Estimated by a model fitted to DFT

surrogate r2SCAN+rVV10 run on RbTmO2(0001) deposited on BaMgF4(010) finished: work of separation per unit area = 0.29 J m⁻²
surrogate r2SCAN+rVV10 run on Be(0001)/MoB2(01−12) interface (remark: this method has passed no lab check, and failed one on pairs that react) finished: interface separation energy = 3.3 J m⁻²
surrogate r2SCAN+rVV10 run on LiPd(10-11) deposited on trigonal SiO2(10-10) (remark: this method failed a lab check: work of separation) finished: work of separation per unit area = 3.22 J m⁻²
surrogate r2SCAN+rVV10 run on Au2O3(010) deposited on Cs2PbCl6(110) finished: work of separation per unit area = 0.67 J m⁻²
surrogate r2SCAN+rVV10 run on ZnSnF6(01-12) deposited on 4H SiC(11-20) finished: work of separation per unit area = 2.77 J m⁻²
surrogate r2SCAN+rVV10 run on TbHg(100) deposited on CaAg(111) finished: work of separation per unit area = 1.73 J m⁻²
surrogate r2SCAN+rVV10 run on Ba4Sb2O(001) deposited on Cs2PtCl6(111) finished: work of separation per unit area = 0.53 J m⁻²
surrogate r2SCAN+rVV10 run on P-3m1 Ta2C(01-11) on I4/mmm TiGa3(101) finished: work of separation per unit area = 3.25 J m⁻²
surrogate r2SCAN+rVV10 run on Fe(110) deposited on ThTe(111) finished: work of separation per unit area = 2.72 J m⁻²
surrogate r2SCAN+rVV10 run on TaNi3(001) deposited on Cr2AlC(0001) finished: work of separation per unit area = 5.31 J m⁻²
surrogate r2SCAN+rVV10 run on TaIr3(110) deposited on Ir3Si(110) finished: work of separation per unit area = 5.58 J m⁻²
surrogate r2SCAN+rVV10 run on Pnnm PtGe2(010) on Pm-3m BaSnO3(100) (remark: this method failed a lab check: work of separation) finished: work of separation per unit area = 1.76 J m⁻²
surrogate r2SCAN+rVV10 run on Ag2F(10-10) deposited on MoSi2(001) finished: work of separation per unit area = 2.33 J m⁻²
surrogate r2SCAN+rVV10 run on Y2C(10-14) deposited on Ba2ZnSb2(010) (remark: this method failed a lab check: work of separation) finished: work of separation per unit area = 0.93 J m⁻²
surrogate r2SCAN+rVV10 run on F-43m GaSb(111)B on Fm-3m GeTe(111) finished: work of separation per unit area = 0.82 J m⁻²
surrogate r2SCAN+rVV10 run on Pm-3m Ti3AlN(111) on P21/m HfTe3(001) finished: work of separation per unit area = 1.74 J m⁻²
surrogate r2SCAN+rVV10 run on P3121 BaZnO2(10-10) on Fm-3m CeO2(111) finished: work of separation per unit area = 1.24 J m⁻²
surrogate r2SCAN+rVV10 run on P63/mmc SrAgP(10-12) on I4/mmm K2UO4(001) finished: work of separation per unit area = 0.58 J m⁻²
surrogate r2SCAN+rVV10 run on bcc W(100) deposited on fcc Co(111) finished: work of separation per unit area = 5.12 J m⁻²
surrogate r2SCAN+rVV10 run on V6C5(0001) deposited on Bi2Te3(0001) (remark: this method failed a lab check: work of separation) finished: work of separation per unit area = 1.14 J m⁻²
surrogate r2SCAN+rVV10 run on PtO2(100) deposited on ZnSnP2(110) finished: work of separation per unit area = 2.71 J m⁻²
surrogate r2SCAN+rVV10 run on YCu5(0001) deposited on MgSiAs2(001) (remark: this method failed a lab check: work of separation) finished: work of separation per unit area = 2.06 J m⁻²
surrogate r2SCAN+rVV10 run on C2/c Cu6Sn5(001) on Pm-3m HoHg(100) finished: work of separation per unit area = 2.76 J m⁻²
surrogate r2SCAN+rVV10 run on GdTaO4(11-1) deposited on CdUO4(010) finished: work of separation per unit area = 1.19 J m⁻²